Properties predicted by machine learning for known or invented materials (not first-principles results).

Compound & Space group & Theory & Result \\
\hline
Y2HfO5 & Cmcm & ML-DD-RSH-CAM with spin-orbit coupling & estimated VBM–CBM gap 7.50 eV \\
orthorhombic CaY₈O₁₄ (calcium yttrium oxide) & Pbam & ML-r2SCAN, quasi-harmonic to first order & r²SCAN orientation-averaged coefficient of linear thermal expansion at 300 K 8.0 10⁻⁶/K \\